Estimates for ideal, clean interfaces

cubic germanium(110) on tetragonal copper gallium diselenide (101)
functional: ML-r2SCAN+rVV10
work of separation: 1.11 J/m²

P63mc MgTe(10-10) on R-3c MgCO3(10-14)
functional: ML-r2SCAN+rVV10
work of separation: 0.59 J/m²

cubic iron(100) on tetragonal BaCu$_{2}$O$_{2}$(001)
functional: ML-r2SCAN+rVV10
remark: this method failed a lab check: work of separation
work of separation: 1.33 J/m²

tetragonal hafnium dihydride (112) on orthorhombic ScAlN$_{2}$(110) [wurtzite (10-10)]
functional: ML-r2SCAN+rVV10
remark: this method failed a lab check: work of separation
work of separation: 3.01 J/m²

hexagonal Ta$_{4}$AlC$_{3}$(0001) on tetragonal yttrium disilicide (103)
functional: ML-r2SCAN+rVV10
work of separation: 3.65 J/m²

P42/m La2Pd2O5(100) on I4/mmm Bi2O2Se(112)
functional: ML-r2SCAN+rVV10
work of separation: 1.38 J/m²

cubic scandium trialuminide (111) on hexagonal cadmium(10$\bar{1}$0)
functional: ML-r2SCAN+rVV10
work of separation: 1.65 J/m²

hexagonal Zr$_{5}$Al$_{3}$C(10$\bar{1}$0) on tetragonal ditungsten boride (211)
functional: ML-r2SCAN+rVV10
work of separation: 4.16 J/m²

cubic LaMg(100) on cubic Co$_{2}$MnSi(111)
functional: ML-r2SCAN+rVV10
work of separation: 3.24 J/m²

rhombohedral indium monoselenide (0001) on orthorhombic platinum dioxide (100)
functional: ML-r2SCAN+rVV10
work of separation: 0.38 J/m²

rhombohedral MgPSe$_{3}$(0001) on rhombohedral bismuth selenide (0001)
functional: ML-r2SCAN+rVV10
work of separation: 0.22 J/m²

Pm-3m CoAl(110) on P63/mcm Sc5Si3(10-10)
functional: ML-r2SCAN+rVV10
work of separation: 3.6 J/m²

A15 tungsten(110) on tetragonal niobium arsenide (001)
functional: ML-r2SCAN+rVV10
work of separation: 4.96 J/m²

Pnma TlAgTe(100) on Pmc21 AlGaN2(100) [wurtzite (11-20)]
functional: ML-r2SCAN+rVV10
work of separation: 0.67 J/m²

orthorhombic CaAg(010) on trigonal SrMg$_{2}$Sb$_{2}$(0001)
functional: ML-r2SCAN+rVV10
remark: this method failed a lab check: work of separation
work of separation: 1.03 J/m²

hexagonal sodium arsenide (10$\bar{1}$0) on hexagonal boron nitride (0001)
functional: ML-r2SCAN+rVV10
work of separation: 0.21 J/m²

hexagonal chromium antimonide (0001) on rhombohedral AgScO$_{2}$(0001)
functional: ML-r2SCAN+rVV10
remark: this method failed a lab check: work of separation
work of separation: 2.52 J/m²

cubic iridium(111) on cubic TmMg(100)
functional: ML-r2SCAN+rVV10
work of separation: 4.56 J/m²

Fm-3m VH2(110) on P63/mmc Ho(0001)
functional: ML-r2SCAN+rVV10
work of separation: 2.84 J/m²

Al$_{3}$Sc(111)/V-terminated A15-type trivanadium silicide (111)
functional: ML-r2SCAN+rVV10
remark: this method has passed no lab check, and failed one on pairs that react
work of separation: 3.2 J/m²

P-6m2 WC(11-20) on Pm-3m TbMg(100)
functional: ML-r2SCAN+rVV10
work of separation: 3.51 J/m²

molybdenum(110)/fluorite-type ceria(111)
functional: ML-r2SCAN+rVV10
remark: this method failed a lab check: a work of adhesion's change between two substrates
work of separation: 2.63 J/m²

P63mc CdSe(11-20) on Cmce Ta3I7(001)
functional: ML-r2SCAN+rVV10
work of separation: 0.17 J/m²

Pnma Ba3GeO(010) on Fd-3m MgSc2S4(100)
functional: ML-r2SCAN+rVV10
work of separation: 1.8 J/m²